Machine-learning estimates for possibly hypothetical materials (not calculations)

ML-r2SCAN meta-GGA predicts that tetragonal MnIr4Ga3 intermetallic (#139) has a C13 of 190 GPa. ML-r2SCAN meta-GGA predicts that rhombohedral ZnGa12Al7 intermetallic (#148) has a C13 of 57 GPa. ML-r2SCAN meta-GGA gives tetragonal Pt2Mn3CuAl4 intermetallic (#115) a C13 of 112 GPa. ML-r2SCAN meta-GGA predicts that trigonal Mn1 O6 Sb2 (#162) has a C13 of 66 GPa. ML-r2SCAN meta-GGA gives tetragonal B2 La1 N1 Pd1 Rh1 (#119) a C13 of 142 GPa. ML-r2SCAN meta-GGA gives Ti4IrGa (C2/m) a C13 of 109 GPa. ML-r2SCAN meta-GGA predicts that orthorhombic Bi2W2O9 (bismuth tungsten oxide) (#60) has a C13 of 41 GPa. ML-r2SCAN meta-GGA gives Sr4Zn (Fdd2) a C13 of 9 GPa. ML-r2SCAN+rVV10 gives orthorhombic Be1 P2 Si1 (#21) a C13 of 55 GPa. ML-r2SCAN meta-GGA predicts that tetragonal PdLi2Zn3 intermetallic (#123) has a C13 of 66 GPa. ML-r2SCAN meta-GGA predicts that orthorhombic Y2GaGe (yttrium gallium germanide) (#38) has a C13 of 32 GPa. ML-r2SCAN meta-GGA gives Cu6ScMo2 (P-3m1) a C13 of 99 GPa.